Calculated results with some random noise added

AlAs [F-43m], interstitial Ta diffusion, zinc-blende, charge +2, unpaired electrons: 3 | approximate r2SCAN (remark: If the spin changes on the way, to 1 unpaired electrons, the barrier in r2SCAN could be as low as 2.27 eV; If the spin changes on the way, to 1 unpaired electrons, the barrier in HSE06 could be as low as 2.34 eV) | rate-limiting migration barrier (in all three dimensions) 2.46 eV
polar orthorhombic HfO2 [Pca21], La on Hf's site next to interstitial H | approximate HSE06 | complex binding energy for total charge +1 0.23 eV
3C-SiC [F-43m], O atom occupying a C site beside substitutional Al on the Si sublattice | approximate HSE06 (remark: Al_Si(0) may not be converged) | neutral-state association energy 4.19 eV
tetragonal SrTiO3 [I4/mcm], Nb on the Ti site next to a V_Ti vacancy | approximate HSE06 (remark: sensitive to the host's soft mode; the perfect host can distort, which the reference lacks; the host may rearrange around Nb_Ti–v_Ti(+1); Nb_Ti–v_Ti can rearrange into a lower defect; the host may rearrange around v_Ti(0); v_Ti can rearrange into a lower defect) | binding energy (positive if they attract) (Nb_Ti(+1) + v_Ti(0) → Nb_Ti–v_Ti(+1)) -0.06 eV
HfZrO4 [Pc], nearest-neighbor pair of a vacant O site and substitutional Ta on the Hf sublattice, an ordered alloy | approximate HSE06 | pair binding energy (Ta_Hf(-1) + v_O(0) → Ta_Hf–v_O(-1)) 0.62 eV
In2O3, mobile interstitial Ge [+2], bixbyite | approximate r2SCAN | migration barrier (in all three dimensions) 0.81 eV
wurtzite ZnO, substitutional In on the Zn sublattice paired with substitutional Si on the Zn sublattice | approximate HSE06 | association energy for In_Zn(+1) + Si_Zn(+2) → In_Zn–Si_Zn(+3) -0.68 eV
wurtzite GaN, Sn on Ga's site next to interstitial N | approximate HSE06 | transition level below conduction band (+1/0) 1.44 eV